Machine-learning estimates, not calculations

Ga3PO7(11-20)/BaO2(110) by estimated r²SCAN+rVV10 → ideal work of separation (W_sep) 1.37 J/m2
P63/mcm Ti5Si3(10-11) on R-3m RbSmSe2(0001) by estimated r²SCAN+rVV10 (remark: this method failed a lab check: work of separation) → ideal work of separation (W_sep) 0.46 J/m2